Machine-learning estimates, not calculations

orthorhombic Ca2SiO4 (010) covered by orthorhombic FeP2 (010); estimated r²SCAN+rVV10; work of separation: 0.88 J/m²
P4mm BaTiO3(110) on Fm-3m Tl2PtCl6(110); estimated r²SCAN+rVV10; work of separation: 0.39 J/m²
P-4m2 Si3Ge(110) [diamond structure (100)] on Fd-3m Si(100); estimated r²SCAN+rVV10; work of separation: 2.04 J/m²
trigonal GaPO4 (10-12) covered by fcc Al (111); estimated r²SCAN+rVV10 (remark: this method failed a lab check: work of separation); work of separation: 1.66 J/m²
tetragonal ZnSiAs2 (110) covered by zinc-blende AlSb (110); estimated r²SCAN+rVV10; work of separation: 0.88 J/m²
rutile IrO2 (100) covered by D022 NbGa3 (001); estimated r²SCAN+rVV10; work of separation: 3.31 J/m²
orthorhombic ScAlN2 (100) [wurtzite (11-20)] covered by cubic TiRu (100); estimated r²SCAN+rVV10 (remark: this method failed a lab check: work of separation); work of separation: 2.81 J/m²
KBr (110) with a CuPd (110) overlayer; estimated r²SCAN+rVV10 (remark: this method failed a lab check: a work of adhesion's change between two substrates); work of separation: 0.64 J/m²
cubic GaN (111)A covered by tetragonal CoSn2 (100); estimated r²SCAN+rVV10 (remark: this method failed a lab check: work of separation); work of separation: 2.34 J/m²
Ca(001) on B-ended VB2(0001) (aluminium diboride structure); estimated r²SCAN+rVV10 (remark: this method has passed no lab check, and failed one on pairs that react); work of separation: 2.97 J/m²
monoclinic In2Ge2O7 (111) covered by fcc Al (100); estimated r²SCAN+rVV10 (remark: this method failed a lab check: work of separation); work of separation: 2.3 J/m²
orthorhombic Cs2Se3 (010) covered by hexagonal NbN (10-10); estimated r²SCAN+rVV10 (remark: this method failed a lab check: work of separation); work of separation: 0.48 J/m²
MgF2 (101) with a Fe (110) overlayer; estimated r²SCAN+rVV10 (remark: this method failed a lab check: a work of adhesion's change between two substrates); work of separation: 0.99 J/m²
hexagonal Ta2AlC (0001) covered by rutile RuO2 (101); estimated r²SCAN+rVV10; work of separation: 5.32 J/m²
Zn(0001) on SnO2(110) (rutile structure); estimated r²SCAN+rVV10 (remark: this method failed a lab check: a work of adhesion's change between two substrates); work of separation: 1.25 J/m²
P63/mmc Mg(0001) on Pm-3m ErMg(111); estimated r²SCAN+rVV10; work of separation: 1.7 J/m²